crystal, theory, remark, work of separation [J/m²]
Cu3Au(111) bonded to delafossite-structured PdCoO2(01−12), ML-r2SCAN+rVV10, this method failed a lab check, 1.92